Compound & Symmetry & Method & Daylight transmission at 10 nm thickness [%] \\
\hline
Mn2BS4 & Fd-3m & ML-DFT (r2SCAN) & 60.7 \\
Co1 La1 Ru1 & No. 9 & ML-DFT (r2SCAN) & 16.5 \\
Au1 Y4 Zn1 & No. 216 & ML-DFT (r2SCAN) & 23.1 \\
Co1 Ga1 La8 Se1 & No. 67 & ML-DFT (r2SCAN) & 24.6 \\
Al1 Ca8 Pd2 & No. 12 & ML-DFT (r2SCAN) & 47.5 \\
In4 Sc1 Ti1 & No. 129 & ML-DFT (r2SCAN) & 20.4 \\
Mg1 Sb4 Sr2 Y3 & No. 115 & ML-DFT (r2SCAN) & 46.6 \\
Ag1 Cu1 Zr2 & No. 123 & ML-DFT (r2SCAN) & 31.3 \\
Pd1 Pt1 Sr4 & No. 15 & ML-DFT (r2SCAN) & 51.7 \\
BaPd3As2 & C2/m & ML-DFT (r2SCAN) & 42.5 \\
Ge2 Hf1 Mg1 & No. 123 & ML-DFT (r2SCAN) & 24.7 \\
Al1 Be1 Ir1 & No. 63 & ML-DFT (r2SCAN) & 37.1 \\
Rh2 Sn1 Sr2 & No. 43 & ML-DFT (r2SCAN) & 32.1 \\
Ca2Ga5Ir3Au & P63/mmc & ML-DFT (r2SCAN) & 32.2 \\
Fe4 In2 Y3 & No. 8 & ML-DFT (r2SCAN) & 27.7 \\
Al7 Ca2 Hf1 & No. 115 & ML-DFT (r2SCAN) & 16.3 \\
Ta3Nb9Ni2P4 & R3m & ML-DFT (r2SCAN) & 18.1 \\
Sc4 Se2 Si1 Te1 & No. 10 & ML-DFT (r2SCAN) & 42.7 \\
Ca5 Sc1 Zn6 & No. 65 & ML-DFT (r2SCAN) & 37.9 \\
ordered Ba0.5Ca0.5PtAs & No. 164 & ML-DFT (r2SCAN) & 53.4 \\
As6 Ca3 In1 La5 Ru7 & No. 107 & ML-DFT (r2SCAN) & 30.1 \\
ScRhAs3 & P-42m & ML-DFT (r2SCAN) & 21.4 \\
Ca1 Ga5 Zr6 & No. 71 & ML-DFT (r2SCAN) & 23.0 \\
Ba2AuSi2 & C2/m & ML-DFT (r2SCAN) & 37.9 \\